Machine-learning estimates, not calculations

Task: estimate the estimated HSE result for bromine substituting for oxygen complexed with barium substituting for aluminum in alpha-Al$_{2}$O$_{3}$ (remark: shallow levels aren't counted).
Answer: transition level above valence band (+1/0) 1.49 eV

Q: What does ML-HSE give for interstitial copper complexed with zinc substituting for gallium in wurtzite GaN (remark: shallow levels aren't counted)?
A: The transition level above valence band (+1/0) is 1.21 eV.

Q: What does ML-predicted HSE give for titanium substituting for yttrium complexed with gallium substituting for yttrium in cubic Y$_{2}$O$_{3}$ (remark: shallow levels aren't counted)?
A: The transition level above valence band (-2/-3) is 5.49 eV.

Task: estimate the surrogate HSE result for interstitial nitrogen complexed with scandium substituting for silicon in 4H-SiC (remark: shallow levels aren't counted).
Answer: transition level above valence band (+2/+1) 0.12 eV

Q: What does ML-HSE give for zinc substituting for lanthanum complexed with titanium substituting for aluminum in rhombohedral LaAlO$_{3}$ (R-3c) (remark: shallow levels aren't counted)?
A: The transition level above valence band (+1/0) is 0.44 eV.

Q: What does ML-predicted HSE give for a vacancy on the indium sublattice complexed with gallium substituting for indium in bixbyite In$_{2}$O$_{3}$ (remark: shallow levels aren't counted)?
A: The transition level above valence band (+1/0) is 0.94 eV.

Task: estimate the surrogate HSE result for Sb on Zn's site next to Sn on Zn's site in zinc-blende ZnSe (F-43m) (remark: shallow levels aren't counted).
Answer: transition level above valence band (0/-1) 2.07 eV

Task: estimate the ML-HSE result for interstitial vanadium complexed with arsenic substituting for indium in InGaZnO$_{4}$ (P2/m) (an ordered alloy) (remark: shallow levels aren't counted).
Answer: transition level above valence band (+2/+1) 2.36 eV